Formula & Theory & Remark & Young modulus [GPa] \\
\hline
amorphous Sb10P11Se79 & ML-r2SCAN+rVV10 & a learned potential made the glass & 15 \\
amorphous Si56Zr22Fe22 oxide & ML-r2SCAN+rVV10 & a learned potential made the glass & 73 \\